Machine-learning estimates, not calculations

Calculations on a Nb-for-Al substitution complexed with a Li-for-Al substitution (Nb_Al–Li_Al) in corundum (Al₂O₃) with ML-hybrid DFT (HSE06) (remark: shallow levels aren't counted) yield a transition level above valence band (0/-1) of 4.72 eV. Calculations on Sr on Si's site next to interstitial H in beta-Si3N4 in P63/m with ML-predicted hybrid DFT (HSE06) yield a binding energy (positive if they attract) (Fermi level at mid-gap) of 2.57 eV. With ML-hybrid DFT (HSE06), we obtain for a Nb-for-In substitution complexed with an In-on-O antisite (Nb_In–In_O) in indium gallium zinc oxide InGaZnO₄ in P2/m, monoclinic (chemically ordered alloy) (remark: shallow levels aren't counted) a transition level above valence band (+1/0) of 2.97 eV. With ML-predicted hybrid DFT (HSE06), we obtain for Co at an interstitial site complexed with a P-for-C substitution (Coᵢ–P_C) in 3C-SiC (remark: shallow levels aren't counted) a transition level above valence band (+2/+1) of 2.18 eV. Calculations on Cr at an interstitial site complexed with a C-for-O substitution (Crᵢ–C_O) in m-HfO₂ with estimated hybrid DFT (HSE06) (remark: shallow levels aren't counted) yield a transition level above valence band (+4/+2) of 2.17 eV. With ML-estimated hybrid DFT (HSE06), we obtain for a Mg-for-Mo substitution complexed with a Ba-for-Mo substitution (Mg_Mo–Ba_Mo) in molybdenite (MoS₂) in P6₃/mmc, hexagonal a binding energy (positive if they attract) (Ba_Mo(-1) + Mg_Mo(-2) → Ba_Mo–Mg_Mo(-3)) of 0.58 eV. Calculations on Au hopping between interstitial positions in β-Ga₂O₃ in C2/m, monoclinic (2+ charge state) with surrogate hybrid DFT (HSE06) yield a migration barrier of 0.68 eV. Calculations on Li at an interstitial site complexed with a Ca vacancy (Liᵢ–V_Ca) in fluorite CaF₂ with surrogate hybrid DFT (HSE06) (remark: shallow levels aren't counted) yield a transition level above valence band (0/-1) of 1.39 eV.